Calculated results with some random noise added

Compound	Space group	System	Method	Remark	Result
m-hafnium oxide	-	Ba_Hf–Ba_Hf center	approximate HSE06	the host may rearrange around Ba_Hf(0)	pairing energy (positive if bound) for Ba_Hf× + Ba_Hf× ⇌ (Ba_Hf-Ba_Hf)× 1.83 eV
C	Fd-3m	Mg on C's site next to S on C's site	approximate HSE06	-	pairing energy (positive if bound) for neutral defects 7.58 eV
Si (silicon)	-	Cᵢ–Sb_Si center	approximate HSE06	-	pairing energy (positive if bound) for neutral defects 0.56 eV
4H-SiC	P63mc	Mg on Si's site next to a vacancy of Si	approximate HSE06	Mg_Si–v_Si(-1) can rearrange into a lower defect; the host may rearrange around Mg_Si–v_Si(-1); Mg_Si–v_Si can rearrange into a lower defect; v_Si can rearrange into a lower defect	pairing energy (positive if bound) for Mg_Si′ + v_Si× ⇌ (Mg_Si-v_Si)′ 0.16 eV
GaN (gallium nitride)	-	Beᵢ–Ca_Ga center	approximate HSE06	-	pairing energy (positive if bound) for neutral defects 4.07 eV
beta-gallium oxide	C2/m, no. 12	Liᵢ–Fe_Ga center	approximate HSE06	-	pairing energy (positive if bound) for Fe_Ga• + Liᵢ• ⇌ (Fe_Ga-Liᵢ)•• -0.23 eV
cubic indium oxide	-	v_O–Ti_In center	approximate HSE06	-	pairing energy (positive if bound) for Fermi energy at the conduction band edge -0.05 eV
alpha-alumina	-	Y_Al–F_O center	approximate HSE06	-	pairing energy (positive if bound) for F_O′ + Y_Al× ⇌ (F_O-Y_Al)′ 1.13 eV